Within ML-DFT-r2SCAN, NiIr2Sn3 [P-6m2] is found to have a shear modulus of elasticity of 67 GPa.
La4Cu2O7 [C2/m] was studied in ML-DFT-r2SCAN (remark: without LO-TO splitting), where its maximum zone-center phonon frequency (no LO-TO splitting) equals 630 cm-1.
Within ML-DFT-r2SCAN, the a-SiO2/a-HfO2 interface with Sc–Ge oxide interlayer (cation ratio 75:25) (remark: a learned potential made the glass; this method failed a lab check; the HfO2 is largely crystalline) is found to have a threshold voltage shift ΔVth of -0.119 V.
VSb2O5 [C2/c] was studied in ML-DFT-r2SCAN, where its static dielectric constant equals 10.9.
Within ML-DFT-r2SCAN, the bismuth indium oxide BiInO3 [Pnma] is found to have a static dielectric constant of 52.4.
Within ML-DFT-r2SCAN, the Cu-Ag-Sn-Au compound Cu3Ag14Sn2Au11 [R3m] is found to have a plasma frequency ωp of 6.10 eV.
Pt4Pd4Ag5Al12I15 [R3m] was studied in ML-DFT-r2SCAN, where its heat of formation equals -0.66 eV/atom.
the Ga2O3(100) (β-gallia structure)/AgMg(110) interface was studied in ML-r2SCAN+rVV10 (remark: this method failed a lab check), where its interface separation energy equals 1.01 J/m2.